compound, space group, functional, result
triclinic C4H20Fe6N2O14, P-1, ML-r2SCAN+rVV10, E(VB) − E(VB−1) 0.019 eV
α-Ti3SiC2 (0001) on top of perovskite calcium stannate (010), -, ML-r2SCAN+rVV10, shortest interfacial contact distance 1.96 angstrom